Within ML-r2SCAN+rVV10 with HSE06 band edges, a body-centered cubic W (100)/cubic HgF₂ (111) stack (remark: this method failed a lab check) is found to have an n-SBH of -0.23 eV. a rhombohedral PdCoO₂ (0001)/orthorhombic SiS₂ (010) stack was studied in ML-r2SCAN+rVV10 with HSE06 band edges (remark: this method failed a lab check), where its n-SBH equals 2.08 eV. Pnma Co2Si(001) on I4/mcm CsN3(110) was studied in ML-r2SCAN+rVV10 with HSE06 band edges (remark: this method failed a lab check), where its n-SBH equals 3.43 eV. Within ML-r2SCAN+rVV10 with HSE06 band edges, P63/mmc Nd(0001) on Pmn21 Cu2ZnSiS4(110) (remark: this method failed a lab check; 4f levels left out) is found to have an n-SBH of 1.00 eV. Within ML-r2SCAN+rVV10 with HSE06 band edges, an orthorhombic PtSi (100)/rhombohedral Ge₄As₂Te₇ (0001) stack (remark: this method failed a lab check) is found to have an n-SBH of 0.13 eV. a face-centered cubic Au (100)/orthorhombic InGaN₂ (110) [wurtzite (10-10)] stack was studied in ML-r2SCAN+rVV10 with HSE06 band edges (remark: this method failed a lab check), where its n-SBH equals 0.27 eV. a rhombohedral Bi₃Se₄ (0001)/orthorhombic Si₂N₂O (100) stack was studied in ML-r2SCAN+rVV10 with HSE06 band edges (remark: this method failed a lab check), where its n-SBH equals 3.54 eV. Within ML-r2SCAN+rVV10 with HSE06 band edges, a hexagonal La (0001)/rhombohedral CdCN₂ (01-12) stack (remark: this method failed a lab check) is found to have an n-SBH of 1.28 eV. a hexagonal Ti (10-11)/trigonal Li₂ZrF₆ (10-10) stack was studied in ML-r2SCAN+rVV10 with HSE06 band edges (remark: this method failed a lab check), where its n-SBH equals 1.25 eV. a tetragonal HfSiS (001)/cubic FeS₂ (100) stack was studied in ML-r2SCAN+rVV10 with HSE06 band edges (remark: this method failed a lab check), where its n-SBH equals 0.52 eV. Within ML-r2SCAN+rVV10 with HSE06 band edges, a fcc Cu (100)/PbFCl-type LaSF (001) stack (remark: this method failed a lab check) is found to have an n-SBH of -0.19 eV. a 1T-PtTe₂ (0001)/orthorhombic SrCaSi (001) stack was studied in ML-r2SCAN+rVV10 with HSE06 band edges (remark: this method failed a lab check), where its n-SBH equals 0.59 eV. a hexagonal Co (0001)/loellingite FeAs₂ (101) stack was studied in ML-r2SCAN+rVV10 with HSE06 band edges (remark: this method failed a lab check), where its n-SBH equals 0.70 eV. Within ML-r2SCAN+rVV10 with HSE06 band edges, a cubic ScPd₃ (110)/cubic ZnGa₂O₄ (111) stack (remark: this method failed a lab check) is found to have an n-SBH of 0.52 eV. a rhombohedral Bi (01-12)/trigonal SiO₂ (10-10) stack, fit 2 was studied in ML-r2SCAN+rVV10 with HSE06 band edges (remark: this method failed a lab check), where its n-SBH equals 3.64 eV. Fd-3m LuRh2(110) on Pc Ag2ZnSiS4(010) was studied in ML-r2SCAN+rVV10 with HSE06 band edges (remark: this method failed a lab check), where its n-SBH equals 1.24 eV. Within ML-r2SCAN+rVV10 with HSE06 band edges, an orthorhombic FeAl₆ (001)/hexagonal WS₂ (0001) stack (remark: this method failed a lab check) is found to have an n-SBH of 0.52 eV. Within ML-r2SCAN+rVV10 with HSE06 band edges, C2/m TaSb2(001) on C2/m Lu2Si2O7(110) (remark: this method failed a lab check) is found to have an n-SBH of 1.68 eV. a tetragonal MnAl (001)/trigonal CaMg₂N₂ (10-11) stack, fit 3 was studied in ML-r2SCAN+rVV10 with HSE06 band edges (remark: this method failed a lab check), where its n-SBH equals 1.71 eV. Within ML-r2SCAN+rVV10 with HSE06 band edges, a hexagonal LiPd (0001)/rhombohedral TlSbTe₂ (0001) stack (remark: this method failed a lab check) is found to have an n-SBH of -0.12 eV. a hexagonal LaCu₂ (0001)/tetragonal Cu₂CdSiTe₄ (001) stack was studied in ML-r2SCAN+rVV10 with HSE06 band edges (remark: this method failed a lab check), where its n-SBH equals 0.60 eV. a cubic LaB₆ (111)/cubic GaSb (110) stack was studied in ML-r2SCAN+rVV10 with HSE06 band edges (remark: this method failed a lab check), where its n-SBH equals 0.50 eV. a TiSi₂ (010) [Cmcm]/tetragonal Sr₄As₂O (101) stack was studied in ML-r2SCAN+rVV10 with HSE06 band edges (remark: this method failed a lab check), where its n-SBH equals 0.56 eV. Within ML-r2SCAN+rVV10 with HSE06 band edges, a cubic ScS (100)/cubic Li₂Se (111) stack, fit 2 (remark: this method failed a lab check) is found to have an n-SBH of 0.99 eV.